Surrogate-model predictions

Within ML-predicted HSE06, the Sr_Zr-W_Zr pair in monoclinic ZrO2 (remark: shallow levels aren't counted) is found to have a transition level above valence band (-1/-2) of 3.97 eV.
Within estimated HSE06, one C atom in place of a host As atom and substitutional Mn on the Ga site side by side in zinc-blende GaAs (space group F-43m) is found to have a binding energy (positive if they attract) (C_As(-1) + Mn_Ga(+1) → C_As–Mn_Ga(0)) of 0.35 eV.
Within surrogate HSE06, the nearest-neighbour pair of Mn substituting for Hf and La at a site normally held by Hf in HfO2 (space group Pca21) (remark: shallow levels aren't counted) is found to have a -3/-4 charge-state transition energy above the VBM of 5.04 eV.
The Ni interstitial and the Cl interstitial side by side in 4H-SiC (space group P63mc) was studied in ML-estimated HSE06, where its binding energy with pair and constituents neutral equals 1.51 eV.
Within ML-predicted HSE06, copper migration by the interstitial mechanism in Al2O3 (space group C2/m) (θ-phase, charge 0) is found to have a migration enthalpy of 0.13 eV.
A complex of the C-on-O substitution and a single Ge atom replacing Si at nearest-neighbour separation in sinoite (Si2N2O) was studied in ML-estimated HSE06 (remark: shallow levels aren't counted), where its transition level below conduction band (0/-1) equals 3.77 eV.
One Ti atom in place of a host Ge atom and Ta occupying one Ge site side by side in quartz-type GeO2 was studied in estimated HSE06, where its binding energy (positive if they attract) (Ta_Ge(+1) + Ti_Ge(0) → Ta_Ge–Ti_Ge(+1)) equals 0.14 eV.
Within estimated HSE06, the -2 state of Ga-site Zr with an adjacent Ga vacancy in zinc-blende GaSb is found to have a migration barrier of 2.04 eV.
F atom at an interstitial site carrying total charge -1 in tetragonal SrTiO3 was studied in estimated r2SCAN, where its migration energy equals 0.96 eV.
Within ML-predicted HSE06, Ta interstitial in the +4 charge state in SnO (space group P4/nmm) (tetragonal) is found to have a long-range migration barrier of 1.32 eV.
Within surrogate HSE06, Nb on Zn moving with a neighbouring V_Zn [0] in ZnO (space group P63mc) (wurtzite) is found to have a long-range migration barrier of 1.77 eV.
Within ML-HSE06, a Pd_Si substitution next to a manganese atom at an interstitial site in diamond cubic Si (space group Fd-3m) is found to have a stabilization energy of the pair in Pd_Si(0) + Mn_i(+2) → Pd_Si–Mn_i(+2) of 0.93 eV.
Within ML-HSE06, a Cl_O substitution next to an extra, interstitial La atom in hexagonal La2O3 (space group P-3m1) is found to have a binding energy of the pair in charge state +6 of -1.05 eV.
The first-neighbour pair formed by a vacancy left by a missing P atom and the F_i defect in zinc-blende GaP was studied in surrogate HSE06, where its binding energy when E_F lies at the valence band's top equals 1.57 eV.
N at an O site paired with W on the Hf site in hafnon, HfSiO4 was studied in ML-estimated HSE06 (remark: shallow levels aren't counted), where its transition level for -1/-2 relative to the VBM equals 6.11 eV.
Within surrogate HSE06, the nearest-neighbour configuration of K on the Ga sublattice and one C atom in place of a host Ga atom in wurtzite GaN is found to have a binding energy (positive if they attract) (C_Ga(+1) + K_Ga(0) → C_Ga–K_Ga(+1)) of 1.79 eV.
A single Y atom replacing Mg next to F at a site normally held by O in rock-salt MgO was studied in ML-predicted HSE06, where its neutral complex dissociation energy equals 0.78 eV.
Within estimated HSE06, a complex of an Al atom occupying a W site and Na on the W site in 2H-WSe2 is found to have a defect-pair binding energy for Al_W(0) + Na_W(0) → Al_W–Na_W(0) of 1.53 eV.
Pd interstitial in charge state +2 in orthorhombic YF3 was studied in estimated r2SCAN, where its migration enthalpy equals 1.77 eV.
The Zn_Y-O_i complex in cubic Y2O3 (space group Ia-3) was studied in surrogate HSE06, where its binding energy of the pair in charge state +2 equals 1 eV.
Te interstitial, q = +6 in Y3Al5O12 (garnet) was studied in surrogate r2SCAN, where its migration enthalpy equals 2.45 eV.
A single Cu interstitial as a nearest neighbour of one O atom in an interstitial position in SiGe, ordered as zinc blende (the real alloy is random) was studied in ML-HSE06 (remark: shallow levels aren't counted), where its ε(+1/-1) above the valence band maximum equals 1 eV.
Within surrogate HSE06, the C_O-Li_Be pair in wurtzite BeO (remark: shallow levels aren't counted) is found to have a thermodynamic charge transition level (-1/-2) from the valence band of 5.2 eV.
The V_O-Cu_i pair in α-quartz SiO2 was studied in ML-predicted HSE06, where its binding energy (positive if they attract) (between neutral defects) equals 1.78 eV.
Within surrogate HSE06, P on S's site next to Se on S's site in 2H-WS2 is found to have a binding energy, neutral complex from neutral partners of -0.05 eV.
Within ML-estimated r2SCAN, the +2 state of interstitial Hf atoms in CdTe (zinc-blende) is found to have an energy barrier for diffusion (excluding formation) of 1.3 eV.
Within ML-HSE06, an interstitial H atom immediately neighbouring an empty Ce lattice site in fluorite CeO2 (remark: shallow levels aren't counted) is found to have a E_C − ε(-1/-3) of 2.12 eV.
Within surrogate r2SCAN, Pd_int carrying total charge 0 in SnO2 (rutile) is found to have a migration barrier of 0.41 eV.
Sb occupying one Hf site with In substituting for Hf as its nearest neighbour in HfZrO4 (space group Pc) (an ordered alloy) was studied in ML-HSE06, where its binding energy (positive if they attract) (between neutral defects) equals 3.83 eV.
Within ML-HSE06, Mn on the Al sublattice as a nearest neighbour of the Sc-on-Al substitution in wurtzite AlN (space group P63mc) (remark: shallow levels aren't counted) is found to have an energy of the +1/0 transition above the valence band top of 1.3 eV.
The Be_i-Cr_i pair in C (space group Fd-3m) was studied in ML-estimated HSE06, where its E_B (neutral) equals 2.34 eV.
Within ML-HSE06, Ca on In's site next to interstitial H in zinc-blende InP is found to have a pair binding energy at total charge 0 of 0.75 eV.